{"compound": "RbSH", "space_group": "P2_1/m", "method": "ML-r²SCAN+rVV10", "average electron effective mass [m_0]": 0.4}
{"compound": "CaSn3Te4", "space_group": "Pm-3m", "method": "ML-r²SCAN+rVV10", "average electron effective mass [m_0]": 0.16}
{"compound": "Ca2NiF6", "space_group": "Cmce", "method": "ML-r²SCAN+U", "average electron effective mass [m_0]": 27}
{"compound": "BaWO4", "space_group": "I4_1/amd", "method": "ML-r²SCAN", "average electron effective mass [m_0]": 0.9}
{"compound": "Ca2TmCu3O6", "space_group": "P4/mmm", "method": "ML-r²SCAN", "average electron effective mass [m_0]": 1.1}
{"compound": "Mg2HfO4", "space_group": "Fd-3m", "method": "ML-r²SCAN", "average electron effective mass [m_0]": 0.4}
{"compound": "CeBr2Cl2", "space_group": "P2/c", "method": "ML-r²SCAN+rVV10", "average electron effective mass [m_0]": 48}
{"compound": "Tl2Si2O5", "space_group": "C2", "method": "ML-r²SCAN", "average electron effective mass [m_0]": 0.8}
{"compound": "Fr2CeFe2O6", "space_group": "R-3m", "method": "ML-r²SCAN+U", "average electron effective mass [m_0]": 34}
{"compound": "LaCr5Si4Bi3O23", "space_group": "Pm", "method": "ML-r²SCAN+U", "average electron effective mass [m_0]": 9}
{"compound": "Ge2SiS6", "space_group": "Pnma", "method": "ML-r²SCAN+rVV10, without spin-orbit coupling, over all directions", "average electron effective mass [m_0]": 0.8}
{"compound": "In2SnPdBr2F4", "space_group": "P1", "method": "ML-r²SCAN+rVV10", "average electron effective mass [m_0]": 1.5}
{"compound": "CaAsF5", "space_group": "P2_1/c", "method": "ML-r²SCAN", "average electron effective mass [m_0]": 1.6}
{"compound": "KFe(CO)3(CF)3", "space_group": "R-3", "method": "ML-r²SCAN+rVV10", "average electron effective mass [m_0]": 8}
{"compound": "Mg7SnTe8", "space_group": "F-43m", "method": "ML-r²SCAN", "average electron effective mass [m_0]": 0.5}
{"compound": "NaAlTeS", "space_group": "Cc", "method": "ML-r²SCAN+rVV10", "average electron effective mass [m_0]": 0.3}
{"compound": "NBO3", "space_group": "R-3c", "method": "ML-r²SCAN+U", "average electron effective mass [m_0]": 4}
{"compound": "K5FeCoO4", "space_group": "Pmmm", "method": "ML-r²SCAN", "average electron effective mass [m_0]": 1.9}
{"compound": "Li3CuNb4O12", "space_group": "Ama2", "method": "ML-r²SCAN", "average electron effective mass [m_0]": 1.2}
{"compound": "Rb3CeAs2Se8", "space_group": "P21/c", "method": "ML-r²SCAN+rVV10", "average electron effective mass [m_0]": 2.1}
{"compound": "In2Fe5TeSe2O20", "space_group": "P-1", "method": "ML-r²SCAN+U", "average electron effective mass [m_0]": 5}
{"compound": "Ca4MnO5", "space_group": "I4/m", "method": "ML-r²SCAN+rVV10", "average electron effective mass [m_0]": 0.7}
{"compound": "KCuPdS5", "space_group": "P2_1/m", "method": "ML-r²SCAN+rVV10", "average electron effective mass [m_0]": 1.5}
{"compound": "Ti7H12C21O30", "space_group": "C2/c", "method": "ML-r²SCAN+rVV10", "average electron effective mass [m_0]": 13}